ML estimates for real and hypothetical materials.

compound & space group & theory & absorptive part of the interband relative permittivity at 2 eV \\
\hline
BaSc2LaAu & P4/mmm & ML-r2SCAN & 17.6 \\
Au2ZrMg & P4/mmm & ML-r2SCAN & 11.0 \\